* CdSiP2 [P-4m2, tetragonal]: ML-r2SCAN mean κ_lat at 300 K with no phonon–isotope scattering (r2SCAN phonon BTE) 19.3 W/m·K
* amorphous MgSiO3 on GaN: ML-r2SCAN with hybrid band edges (remark: a learned potential made the glass; this method failed a lab check) conduction band offset (CBO, MgSiO3 relative to GaN) 3.03 eV
* RbHoSe2 (10-11) on top of Bi2GeO5 (100): ML-r2SCAN+rVV10 with HSE06 band edges (remark: 4f levels left out) valence band offset ΔEv (positive if lower in Bi2GeO5) 2.13 eV
* La4NiIn [P2_1/m, monoclinic]: ML-r2SCAN, quasi-harmonic to first order r2SCAN-calculated average linear thermal expansivity at T = 300 K 11.5 ppm/°C
* V3Ge contact to CdS (10-10): ML-r2SCAN areal energy density of the interface 0.56 J/m^2
* La4Sc6Ga5Co5 [P2/m, monoclinic]: ML-PBEsol + spin-orbit coupling ρ(300 K) 144 μΩ-cm
* MoPd12Au3 [P4/mmm, tetragonal]: ML-r2SCAN predicted bandgap energy 0.00 eV
* Be8Al8VTi7N24 [P1, triclinic]: ML-r2SCAN bulk elastic modulus 205 GPa
* largely disordered Hf3Ni gate on Al2O3, with 4.5 O/nm² at the interface: ML-r2SCAN (remark: a learned potential made the glass) unrelaxed work of separation 3.40 J/m^2
* ThPt2C [R-3m], (01-18) surface: ML-r2SCAN electron work function 3.62 eV
* a-SiO2/a-HfO2 interface with Sr–Tc oxide interlayer (cation ratio 75:25): ML-r2SCAN (remark: a learned potential made the glass; this method failed a lab check; the HfO2 is largely crystalline) ΔVth -0.868 V
* Na12V4O15(O2) [Pm, monoclinic]: ML-r2SCAN ΔHf -2.24 eV per atom